formula	space group	system	method	defect formation enthalpy ΔHf [eV]
orthorhombic RbBa3Si4	Pmmn	neutral Rb-site vacancy (VRb), rubidium-rich environment	ML-r²SCAN	0.81
tetragonal Sr2MgSi2O7	P-42_1m	neutral Si-site vacancy (VSi), silicon-rich environment	ML-r²SCAN	12.77